Values estimated by a neural network:

Formula	Symmetry	Method	Remark	Estimated absorption threshold measured from the band-gap energy [eV]
Sm2SeS2	P-3m1, trigonal	ML-r2SCAN+rVV10 shifted to the HSE06 gap	4f levels left out	0.64